Estimated by a model fitted to DFT

{"compound": "zirconium nitride (ZrN)", "space_group": "Fm-3m", "system": "vacancy-mediated lithium diffusion on the nitrogen sublattice, rock-salt", "method": "ML-predicted r2SCAN meta-GGA", "migration barrier [eV]": 3.77}